Machine-learning estimates for materials that may not exist (not first-principles results):

ML-r²SCAN+rVV10 with HSE06 band edges run on YAlO₃(100) [Pnma] on CdCN₂(011̄2) [R3̄m] finished: hole barrier from YAlO₃ into CdCN₂ = -1.6 eV
ML-r²SCAN+rVV10 with HSE06 band edges run on Zn₂SnO₄(101) [Imma] [spinel (111)] on WSe₂(0001) [P6₃/mmc] finished: hole barrier from Zn₂SnO₄ into WSe₂ = -0.5 eV
ML-r²SCAN+rVV10 with HSE06 band edges run on PbCl₂(001) [Pnma] on SrMg₂N₂(0001) [P3̄m1] finished: hole barrier from PbCl₂ into SrMg₂N₂ = -2.7 eV
ML-r²SCAN+rVV10 with HSE06 band edges run on CoF₂(100) [P4₂/mnm] on CdS(110) [F4̄3m] finished: hole barrier from CoF₂ into CdS = -0.8 eV
ML-r²SCAN+rVV10 with HSE06 band edges run on BiCuS₂(100) [Pnma] on YCuOS(100) [P4/nmm] finished: hole barrier from BiCuS₂ into YCuOS = 0.0 eV
ML-r²SCAN+rVV10 with HSE06 band edges run on Pmmm KAuO2(011) on Pm-3m BaSnO3(100), fit 3 finished: hole barrier from KAuO₂ into BaSnO₃ = 0.2 eV
ML-r²SCAN+rVV10 with HSE06 band edges run on Pmc21 InGaN2(100) [wurtzite (11-20)] on Pnma LaAsTe(001), fit 2 finished: hole barrier from InGaN₂ into LaAsTe = -1.4 eV
ML-r²SCAN+rVV10 with HSE06 band edges run on CsBr(110) [Pm3̄m] on TiO₂(100) [P4₂/mnm] finished: hole barrier from CsBr into TiO₂ = 1.1 eV